Machine-learning estimates, not calculations

polar orthorhombic HfO2, F at an interstitial site adjacent to substitutional Si on the Hf site by ML-HSE06 → binding energy (positive if they attract) (Si_Hf(-2) + F_i(-1) → Si_Hf–F_i(-3)) 0.35 eV